Machine-learning estimates, not calculations

{"compound": "TlCl(100) covered by WSi2(110)", "method": "estimated r2SCAN+rVV10", "remark": "this method failed a lab check: work of separation", "work of separation [J m⁻²]": 0.89}
{"compound": "Fm-3m TiC(100) on Fm-3m ZrN(100)", "method": "estimated r2SCAN+rVV10", "work of separation [J m⁻²]": 1.82}
{"compound": "Fm-3m Pt(111) on Fm-3m Th(100)", "method": "estimated r2SCAN+rVV10", "work of separation [J m⁻²]": 5.13}
{"compound": "PbI2(0001) [4H polytype] covered by Cu(111)", "method": "estimated r2SCAN+rVV10", "remark": "this method failed a lab check: work of separation", "work of separation [J m⁻²]": 0.43}
{"compound": "BaGeF6(01-12) covered by LiGa(110)", "method": "estimated r2SCAN+rVV10", "remark": "this method failed a lab check: work of separation", "work of separation [J m⁻²]": 0.84}
{"compound": "SrGeTeO6(0001) covered by PtCoO2(0001)", "method": "estimated r2SCAN+rVV10", "remark": "this method failed a lab check: work of separation", "work of separation [J m⁻²]": 0.99}
{"compound": "GeSe(100) covered by Hf3Te2(001)", "method": "estimated r2SCAN+rVV10", "remark": "this method failed a lab check: work of separation", "work of separation [J m⁻²]": 0.35}
{"compound": "ZrNi3(10-10) covered by NbAs(001)", "method": "estimated r2SCAN+rVV10", "work of separation [J m⁻²]": 4.82}